Estimates for ideal, clean interfaces

FeRh(100)/IrAs3(100) | ML-r²SCAN+rVV10 (remark: this method failed a lab check: work of separation) | separation work 3.41 J m⁻²
HoMg(100)/HfIr3(100) | ML-r²SCAN+rVV10 | separation work 4.74 J m⁻²
VB(010)/ScSb(100) | ML-r²SCAN+rVV10 | separation work 3.65 J m⁻²
C2/m Ta2Te3(20-1) on Fm-3m NaH(100) | ML-r²SCAN+rVV10 (remark: this method failed a lab check: work of separation) | separation work 0.27 J m⁻²
BaB2Se6(001)/BaZnF4(110) | ML-r²SCAN+rVV10 | separation work 0.39 J m⁻²
Pd3Te2(110)/Ni3N(11-21) | ML-r²SCAN+rVV10 | separation work 2.44 J m⁻²
Fd-3m LiZn(111) on Cmcm Hf3AlN(001) | ML-r²SCAN+rVV10 | separation work 2.14 J m⁻²
SrRuO3(100)/HoMg(110) | ML-r²SCAN+rVV10 | separation work 4.38 J m⁻²
LiZn(110)/CrB4(100) | ML-r²SCAN+rVV10 | separation work 3.09 J m⁻²
C2/m TaAs2(10-1) on P63/mmc Cd(10-10) | ML-r²SCAN+rVV10 | separation work 1.02 J m⁻²
TmAu(100)/SrSn(010) | ML-r²SCAN+rVV10 | separation work 1.51 J m⁻²
R-3m Sr2NBr(0001) on P-3m1 CaMg2As2(10-11) | ML-r²SCAN+rVV10 | separation work 0.29 J m⁻²
V3Ge(100)/CoPt(100) | ML-r²SCAN+rVV10 | separation work 4.41 J m⁻²
Mo(110)/PtSi(100) | ML-r²SCAN+rVV10 | separation work 4.12 J m⁻²
F-43m NbFeSb(110) on R-3c TeO3(11-20) | ML-r²SCAN+rVV10 | separation work 4.15 J m⁻²
P-31c Ti6O(0001) on F-43m GaSb(110) | ML-r²SCAN+rVV10 (remark: this method failed a lab check: work of separation) | separation work 2.48 J m⁻²